Estimated by a model fitted to DFT

We ran surrogate r2SCAN+rVV10 on the ScSi(010)/InTaO4(010) interface (remark: this method failed a lab check: work of separation) and found that its work of separation is 2.17 J/m².
When P6/mmm LaCu2(10-10) on P42/mnm TaO2(101) is calculated with surrogate r2SCAN+rVV10, the work of separation is 2.09 J/m².
When Pm-3m MgAg(100) on P63/mmc Tc(10-10) is calculated with surrogate r2SCAN+rVV10, the work of separation is 2.86 J/m².
When Ni(111) on B-ended ZrB2(0001) (aluminium diboride structure) is calculated with surrogate r2SCAN+rVV10 (remark: this method has passed no lab check, and failed one on pairs that react), the work of separation is 5.42 J/m².
When the WP2(010)/NiSi(011) interface is calculated with surrogate r2SCAN+rVV10, the work of separation is 2.92 J/m².
We ran surrogate r2SCAN+rVV10 on the TiN(100)/MnGa(001) interface and found that its work of separation is 2.5 J/m².
We ran surrogate r2SCAN+rVV10 on the MgAu(111)/MgI2(0001) interface (remark: this method failed a lab check: work of separation) and found that its work of separation is 0.3 J/m².
When Pnma PdSi(011) on Pnma Cr3C(010) is calculated with surrogate r2SCAN+rVV10, the work of separation is 4.49 J/m².
We ran surrogate r2SCAN+rVV10 on the CuS2(100)/Rb2O(111) interface (remark: this method failed a lab check: work of separation) and found that its work of separation is 0.61 J/m².
When Al(001) on TiO2(001) (brookite structure) is calculated with surrogate r2SCAN+rVV10 (remark: this method failed a lab check: a work of adhesion's change between two substrates), the work of separation is 1.32 J/m².
We ran surrogate r2SCAN+rVV10 on the NiAs(10-10)/GaSb(100) interface (remark: this method failed a lab check: work of separation) and found that its work of separation is 0.91 J/m².
We ran surrogate r2SCAN+rVV10 on Pnma ZrPtGe(001) on P63/mmc ScTe(10-10) and found that its work of separation is 1.58 J/m².